1. Pd3Au2As [Cmmm]: ML-DFT-r2SCAN A^U 2.82
2. Cu3Rh3S8 [P1, No. 1]: ML-DFT-r2SCAN negative of the ratio of the real to the imaginary part of the permittivity at 633 nm 0.00
3. BaIrSbO6 [P312, No. 149]: ML-DFT-r2SCAN E_form (SOC) -1.73 eV per atom
4. Ag5AuPd6 [Immm]: ML-DFT-r2SCAN energy width ΔE of the hyperbolic window 0.000 eV